Estimates, from a fitted model

PAg3 has an ML-estimated highest zone-centre phonon frequency that is 268 cm-1.

CaS2 has an ML-estimated highest zone-centre phonon frequency that is 502 cm-1.